Machine-learning estimates, not calculations

Crystal	Symmetry	System	Theory	E_b for neutral pair from neutral constituents (positive means attraction) [eV]
HfO2	Pca2_1	P_Hf-F_O associate	estimated HSE06 hybrid DFT	2.34